Surrogate-model predictions

body-centered tetragonal In(110) on cubic C(110) by estimated r2SCAN+rVV10 (remark: this method failed a lab check: work of separation) -> work of separation per unit area 2.19 J/m^2
cubic CdSe(110) on tetragonal Si3Ge(112) [diamond structure (110)] by estimated r2SCAN+rVV10 -> work of separation per unit area 1.23 J/m^2
Pm-3m NbIr3(100) on Pmmn Ag3Sn(100) by estimated r2SCAN+rVV10 -> work of separation per unit area 3.56 J/m^2
I4/mmm TiH2(101) on Fm-3m K2Te(110) by estimated r2SCAN+rVV10 (remark: this method failed a lab check: work of separation) -> work of separation per unit area 0.45 J/m^2
Os(0001) on TiO2(110) (brookite structure) by estimated r2SCAN+rVV10 (remark: this method failed a lab check: a work of adhesion's change between two substrates) -> interface separation energy 1.31 J/m^2
perovskite CaSnO3(001) on cubic Cu3TaSe4(110) by estimated r2SCAN+rVV10 -> work of separation per unit area 0.96 J/m^2
rhombohedral RbSmO2(10-11) on tetragonal AgAlSe2(110) by estimated r2SCAN+rVV10 -> work of separation per unit area 0.95 J/m^2
P63/mmc Os(0001) on Fm-3m Mg2Sn(110) by estimated r2SCAN+rVV10 (remark: this method failed a lab check: work of separation) -> work of separation per unit area 2.78 J/m^2
hexagonal NbAu2(10-11) on trirutile MgSb2O6(100) by estimated r2SCAN+rVV10 (remark: this method failed a lab check: work of separation) -> work of separation per unit area 2.65 J/m^2
R-3m Y2C(0001) on Fm-3m Rh(111) by estimated r2SCAN+rVV10 -> work of separation per unit area 4.2 J/m^2
Fm-3m Pt(100) on P63/mmc Cd(10-11) by estimated r2SCAN+rVV10 -> work of separation per unit area 3.81 J/m^2
hexagonal LaCu2(10-11) on orthorhombic BaI2(100) by estimated r2SCAN+rVV10 (remark: this method failed a lab check: work of separation) -> work of separation per unit area 0.53 J/m^2
Pm-3m CoGa(110) on P3121 AlAsO4(10-12) by estimated r2SCAN+rVV10 (remark: this method failed a lab check: work of separation) -> work of separation per unit area 1.93 J/m^2
Fm-3m Cs2TeBr6(111) on C2/c ZrMo2O8(20-1) by estimated r2SCAN+rVV10 -> work of separation per unit area 0.25 J/m^2
cubic SrCl2(111) on rhombohedral CdCl2(0001) by estimated r2SCAN+rVV10 -> work of separation per unit area 0.19 J/m^2
Pnma Sr3GeO(100) on Ama2 Sr2GeSe4(100) by estimated r2SCAN+rVV10 -> work of separation per unit area 1.35 J/m^2